a-Sn$_{24.6}$In$_{6}$Al$_{4.6}$O$_{64.9}$ / ML-r²SCAN+rVV10 (remark: a learned potential made the glass) / density ρ 6.3 g/cm^3